Learned estimates of DFT results for known or invented materials.

With ML-r²SCAN, we obtain for MoCrTiScC3 (No. 59) an unscreened plasma frequency of 2.27 eV.

With ML-r²SCAN, we obtain for Ba2Au7In (P-4m2) an unscreened plasma frequency of 4.09 eV.

With ML-r²SCAN, we obtain for Al4B4SO (No. 221) an unscreened plasma frequency of 3.96 eV.

Calculations on Y2PdGa6 (P-3m1) with ML-r²SCAN yield an unscreened plasma frequency of 4.42 eV.

Calculations on Al6Cu2Ni (No. 71) with ML-r²SCAN yield an unscreened plasma frequency of 7.55 eV.

Calculations on PtPd3Zn2Hf2 (No. 121) with ML-r²SCAN yield an unscreened plasma frequency of 3.49 eV.

Calculations on N6CoGa2 (P1) with ML-r²SCAN yield an unscreened plasma frequency of 1.30 eV.

With ML-r²SCAN, we obtain for Fe3As (No. 166) an unscreened plasma frequency of 4.55 eV.